# Output of a DFT surrogate for known or invented materials (not simulated directly)

According to ML-DD-RSH-CAM, tungsten replacing tantalum in yttrium tantalate in #15 (remark: further charges may be stable) has a charge-state transition level (+/0) referenced to the VBM of 4.25 eV.